These calculated values have been blurred a little, so none is exact

## 4H-SiC, F_C-V_Si
approximate HSE06 results
remark: v_Si can rearrange into a lower defect
binding energy (positive if they attract) (F_C(+1) + v_Si(-1) → F_C–v_Si(0)): 3.92 eV

## quartz-type GeO₂, Y_Ge-Hᵢ
approximate HSE06 results
remark: Y_Ge can rearrange into a lower defect
binding energy (positive if they attract) (Y_Ge(-1) + H_i(+1) → Y_Ge–H_i(0)): 1.12 eV

## monoclinic HfO₂, Ta_Hf-Zr_Hf
approximate HSE06 results
transition level above valence band (+1/0): 5.11 eV

## θ-Al₂O₃, diffusion of interstitial S, q = -2
approximate HSE06 results
migration barrier (along [0 1 0]): 2.23 eV

## molybdenite (MoS₂) in P6₃/mmc, no. 194, Re_Mo-V_S
approximate HSE06 results
remark: the donor level of Re_Mo is probably too deep
binding energy (positive if they attract) (Re_Mo(0) + v_S(-1) → Re_Mo–v_S(-1)): 0.7 eV

## BN in F-43m, vacancy of B next to interstitial H
approximate HSE06 results
remark: v_B(-3) may not be converged
binding energy (positive if they attract) (v_B(-3) + H_i(+1) → v_B–H_i(-2)): 7.6 eV

## monoclinic Ga₂O₃, Cl_O-N_O
approximate HSE06 results
binding energy (positive if they attract) (Fermi level at the conduction band's bottom): 0.78 eV

## wurtzite GaN, As_N-B_Ga
approximate HSE06 results
binding energy (positive if they attract) (between neutral defects): 1.21 eV

## monoclinic ZrO₂ in P2₁/c, no. 14, C_O-C_O
approximate HSE06 results
remark: a level of C_O–C_O may be missing
binding energy (positive if they attract) (C_O(+1) + C_O(+3) → C_O–C_O(+4)): 4.74 eV

## wurtzite AlN, Li_Al-O_N
approximate HSE06 results
transition level above valence band (0/-1): 0.87 eV

## quartz (SiO₂) in P3₂21, no. 154, F_O-Hf_Si
approximate HSE06 results
remark: the host may rearrange around F_O(0)
binding energy (positive if they attract) (between neutral defects): 0.45 eV

## wurtzite ZnO, Al_Zn-F_O
approximate HSE06 results
binding energy (positive if they attract) (Al_Zn(+1) + F_O(+1) → Al_Zn–F_O(+2)): -1.1 eV